Learned estimates of DFT results (not simulated directly).

With ML-r²SCAN, we obtain for La2Pd3Ti2 (space group Cmcm) a plasma frequency of 2.18 eV.
Calculations on YCu₂Ge₂ (space group I4/mmm) with ML-r²SCAN yield a plasma frequency of 4.85 eV.
Calculations on Nb₃VPPd₁₄ (space group Amm2) with ML-r²SCAN yield a plasma frequency of 2.19 eV.
With ML-r²SCAN, we obtain for YGe (space group Cmcm) a plasma frequency of 3.85 eV.
Calculations on Ba₂Pt₂Sn (space group C2/c) with ML-r²SCAN yield a plasma frequency of 2.44 eV.
With ML-r2SCAN, from the Fermi surface, we obtain for ZrSe (space group P4/nmm) an average unscreened plasma frequency of 4.09 eV.
Calculations on Ag₃Bi (space group Pm3̄m) with ML-r²SCAN yield a plasma frequency of 6.84 eV.
Calculations on ZnCo₂N₂ (space group P6₃) with ML-r²SCAN yield a plasma frequency of 1.47 eV.
Calculations on Ca₂Mg₁₂Pt₇ (space group R3̄m) with ML-r²SCAN yield a plasma frequency of 3.92 eV.
With ML-r²SCAN, we obtain for TiBaPdAl (space group P2/m) a plasma frequency of 2.46 eV.
With ML-r²SCAN, we obtain for TiV (space group Fd3̄m) a plasma frequency of 4.12 eV.
Calculations on Hf3ZrAu2 (space group P4mm) with ML-r²SCAN yield a plasma frequency of 3.60 eV.